Estimates for ideal, clean interfaces

hexagonal WC (10$\bar{1}$0)/orthorhombic Cu$_3$Sn (021) interface
functional: estimated r2SCAN+rVV10
ideal work of separation: 2.47 J m⁻²

P-31c Ti3O(10-11) on Pnma Ca2SiO4(100)
functional: estimated r2SCAN+rVV10
remark: this method failed a lab check: work of separation
ideal work of separation: 1.43 J m⁻²

Fddd TiGe2(010) on P63/mmc WS2(0001)
functional: estimated r2SCAN+rVV10
remark: this method failed a lab check: work of separation
ideal work of separation: 0.33 J m⁻²

tetragonal Hf$_2$Ge (101)/monoclinic ScAl$_3$N$_4$ (010) [wurtzite (11-20)] interface
functional: estimated r2SCAN+rVV10
remark: this method failed a lab check: work of separation
ideal work of separation: 2.28 J m⁻²

β-Ba$_2$TiO$_4$ (001)/rhombohedral NaLuS$_2$ (10$\bar{1}$4) interface
functional: estimated r2SCAN+rVV10
ideal work of separation: 1.08 J m⁻²

Al (001)/ZrO$_2$ (111) (baddeleyite type)
functional: estimated r2SCAN+rVV10
remark: this method failed a lab check: a work of adhesion's change between two substrates
ideal work of separation: 1.07 J m⁻²

Pm-3m PaIr3(100) on Pm-3m HfRu(110)
functional: estimated r2SCAN+rVV10
ideal work of separation: 5.02 J m⁻²

Ga(010) on Nb2O5(110) (B-type pentoxide structure)
functional: estimated r2SCAN+rVV10
remark: this method failed a lab check: a work of adhesion's change between two substrates
ideal work of separation: 0.89 J m⁻²

hexagonal TaB$_2$ (10$\bar{1}$2)/AlB2-type YbSi$_2$ (11$\bar{2}$0) interface
functional: estimated r2SCAN+rVV10
ideal work of separation: 2.79 J m⁻²

bcc Na (110)/hexagonal Hf$_2$S (10$\bar{1}$2) interface
functional: estimated r2SCAN+rVV10
ideal work of separation: 1.17 J m⁻²

fcc Pt (111)/L21 Co$_2$FeAl (100) interface
functional: estimated r2SCAN+rVV10
ideal work of separation: 4.89 J m⁻²

hexagonal Sc$_2$O$_2$S (0001)/zircon-type NbBO$_4$ (100) interface
functional: estimated r2SCAN+rVV10
ideal work of separation: 1.23 J m⁻²

Fm-3m Ag(100) on R-3m RbHoS2(10-14)
functional: estimated r2SCAN+rVV10
remark: this method failed a lab check: work of separation
ideal work of separation: 0.83 J m⁻²

perovskite YScO$_3$ (001)/perovskite LaRhO$_3$ (001) interface
functional: estimated r2SCAN+rVV10
ideal work of separation: 3.58 J m⁻²

tetragonal CuBSe$_2$ (101)/orthorhombic CrSBr (001) interface
functional: estimated r2SCAN+rVV10
ideal work of separation: 0.32 J m⁻²

Ir (001)/orthorhombic perovskite-type NaTaO$_3$ (001)
functional: estimated r2SCAN+rVV10
remark: this method failed a lab check: a work of adhesion's change between two substrates
ideal work of separation: 1.44 J m⁻²

α-Pt$_2$Si (100)/ZrSi2-type HfGe$_2$ (010) interface
functional: estimated r2SCAN+rVV10
ideal work of separation: 2.88 J m⁻²

P63/mmc Pm(0001) on R-3m Ti8C5(01-12)
functional: estimated r2SCAN+rVV10
ideal work of separation: 2.58 J m⁻²

rock-salt LiI (110)/hexagonal SrCuAs (10$\bar{1}$0) interface
functional: estimated r2SCAN+rVV10
ideal work of separation: 0.57 J m⁻²

tetragonal Ti$_2$N (110)/cubic Rb$_2$TeCl$_6$ (111) interface
functional: estimated r2SCAN+rVV10
remark: this method failed a lab check: work of separation
ideal work of separation: 2.16 J m⁻²

orthorhombic MoP$_2$ (021)/rhombohedral SnSb$_2$Te$_4$ (0001) interface
functional: estimated r2SCAN+rVV10
remark: this method failed a lab check: work of separation
ideal work of separation: 0.65 J m⁻²

bcc Li (100)/D022 NbGa$_3$ (001) interface
functional: estimated r2SCAN+rVV10
ideal work of separation: 2.08 J m⁻²

tetragonal HfH$_2$ (101)/cubic ScPt (111) interface
functional: estimated r2SCAN+rVV10
ideal work of separation: 2.25 J m⁻²

P4/mcc NbTe4(100) on Pm-3m HfIr3(111)
functional: estimated r2SCAN+rVV10
ideal work of separation: 2.06 J m⁻²